compound & symmetry & functional & estimated band gap [eV] \\
\hline
orthorhombic BaPb2S3 & Immm, no. 71 & ML-HSE06 with spin-orbit coupling & 1.62 \\
orthorhombic Y7BiSe5 & Cmcm, no. 63 & ML-HSE06 hybrid DFT & 0.00 \\